compound, symmetry, case, functional, result
CaLa3Pt8, No. 160, (11-20) slab, ML-RPBE, adsorption energy of H by RPBE -0.66 eV
Fe8ON3, No. 12, (11-1) slab, "ML-BEEF-vdW, on RPBE's structures", adsorption energy of H by BEEF-vdW -0.36 eV
InTi6Rh4, No. 166, (0001) slab, an ML model of the study of adsorption in HSE06+D4 (starting from r2SCAN+rVV10's structures), adsorption energy of H by HSE06+D4 -0.89 eV
Sb4Te2S, No. 166, (10-14) slab, ML-RPBE, adsorption energy of OOH by RPBE 3.83 eV
Co3MnS4, No. 215, (310) slab, an ML model of the study of adsorption in HSE06 (starting from r2SCAN's structures), adsorption energy of H by HSE06 0.17 eV
SbZrAl2, No. 123, (113) slab, an ML model of the study of adsorption in HSE06 (starting from r2SCAN's structures), adsorption energy of Cl by HSE06 -1.45 eV
ordered Cd0.2Zn0.8O, No. 9, (010) slab, ML-RPBE, adsorption energy of H by RPBE -0.26 eV
Heusler Ni2MnSi, -, (110) slab, an ML model of the study of adsorption in HSE06 (starting from r2SCAN's structures), adsorption energy of H by HSE06 -0.80 eV